Surrogate-model predictions

According to ML-estimated HSE06, an empty N lattice site as a nearest neighbour of substitutional Sr on the B site in h-BN [P63/mmc] (remark: shallow levels aren't counted) has a E(-1/-2) − E_VBM of 5.35 eV.

According to ML-predicted HSE06, the N_O-O_i pair in wurtzite ZnO (remark: shallow levels aren't counted) has a transition level above valence band (0/-1) of 1.77 eV.

According to ML-predicted HSE06, the Cl_Si substitutional defect directly beside Sn on the C sublattice in 4H-SiC [P63mc] (remark: shallow levels aren't counted) has a 0/-1 level, VBM-referenced of 2.51 eV.

According to ML-estimated HSE06, a vanadium interstitial neighboring a vanadium interstitial in wurtzite gallium nitride [No. 186] (remark: shallow levels aren't counted) has a (2+/+) level relative to the valence band maximum of 2.29 eV.

At the ML-estimated HSE06 level, a complex of Ge on the C site and Lu on the C site in diamond (C) (remark: shallow levels aren't counted) shows a transition level above valence band (+1/0) of 3.15 eV.

At the surrogate HSE06 level, the Nb_Zr-Cr_i complex in monoclinic ZrO2 (remark: shallow levels aren't counted) shows a -1/-2 charge-state transition energy above the VBM of 5.05 eV.

At the surrogate HSE06 level, substitutional B on the Hf sublattice next to substitutional Sr on the Hf sublattice in baddeleyite-type HfO2 (remark: shallow levels aren't counted) shows a position of the 0/-1 level above the VBM of 0.85 eV.

According to ML-predicted HSE06, the F_i-Li_i pair in cubic Y2O3 (remark: shallow levels aren't counted) has a +1/0 level relative to the VBM of 0.94 eV.